ML-r2SCAN+rVV10 with HSE06 band edges predicts that the NaRhO2 (0001)/hexagonal MoTe2 (0001) interface has a VBO (film relative to the substrate) of -0.18 eV. ML-DFT (r2SCAN) predicts that Al2SiO5 (space group No. 63) (absolute temperature 300 K) has a monoisotopic lattice thermal conductivity of 14.8 W/m·K. ML-r2SCAN+U predicts that NiSbTaO6 (space group No. 163) (absolute temperature 300 K) has a monoisotopic lattice thermal conductivity of 8.2 W/m·K. ML-r2SCAN+U predicts that Ba2Co(SeS3)2Cl2 (space group No. 58) (absolute temperature 300 K) has a monoisotopic lattice thermal conductivity of 0.85 W/m·K. ML-r2SCAN+rVV10 gives Cr (110)/SrO (110) (remark: this method failed a lab check) a reversible work per unit area to separate the interface into two free surfaces of 1.84 J/m². ML-r2SCAN with HSE06 band edges predicts that C on P's site in Ba2MgGa2P4 (space group C2/m) (in the growth that favours it most) (remark: further charges may be stable) has a formation energy with the Fermi level at midgap of 2.26 eV. ML-DFT (r2SCAN) predicts that Er2ZrNi2 (space group No. 2) has a compression modulus of 84 GPa. an ML model of the study of a defect (r2SCAN, against HSE06's band edges) gives the H interstitial in lanthanum(III) oxide (space group No. 164) (remark: further charges may be stable) an E_form (mid-gap Fermi level, growth conditions favoring the defect) of 1.00 eV.